orthorhombic BaNb2O6(010)/cubic GeTe(110) heterojunction | ML-r²SCAN+rVV10 with HSE06 band edges | valence offset (film less substrate): -4.1 eV